This document contains no calculations or measurements, only machine-learned estimates of what each named method would give. Some random noise has been added.

Turning to an interface holding B at 0.78 monolayer coverage between In(101) and VB(111) (CrB structure) (remark: not checked against measurements), the ML-estimated r2SCAN separation energy per unit area (after relaxation, impurity kept on the side that minimizes the energy) amounts to 1.54 J/m2.
According to ML-estimated HSE06, the defect-pair binding energy for a defect pair in monolayer WS2 with an extra Mo atom on the monolayer next to O at a site normally held by S (remark: all defects neutral) equals 1.2 eV.
If ML-estimated r2SCAN is used for one Co atom in an interstitial position at the plane of contact between RhSi and SiGe(001) (remark: an idealized interface), the resulting minimum segregation energy (interface minus semiconductor interior, at the most favourable site) is -1.89 eV.
According to ML-estimated r2SCAN, the minimum segregation energy (interface minus semiconductor interior, at the most favourable site) for Zn at an interstitial site in the interfacial region of PtGe/Si(111) (remark: an idealized interface) equals about -2.0 eV.
The ML-estimated HSE06 prediction for the pair binding energy (neutral charge states, negative if unbound) of an extra Fe atom between lattice sites paired with the N_i defect at nearest-neighbour distance in SnO2 (P42/mnm) is about 2.86 eV.
With the ML-estimated HSE06 functional, the binding energy (separated minus paired, all defects neutral) for Zn occupying one Ge site and interstitial C in adjacent positions in the germanium lattice works out to about 1.7 eV.
Question: For the Se_Si substitutional defect and Au on the Si sublattice on neighbouring sites in silicon, what is the pair binding strength (energy by which the neutral pair lies below its separate neutral constituents) in ML-estimated HSE06? Answer: 2.0 eV.
With exchange and correlation described by ML-estimated r2SCAN, the interface segregation energy (referenced to the dopant inside the semiconductor, negative if the best interface site attracts it) for Sc3Si5 on SiGe(110) with substitutional Al on the Si site at the interface (remark: an idealized interface) is -0.67 eV.
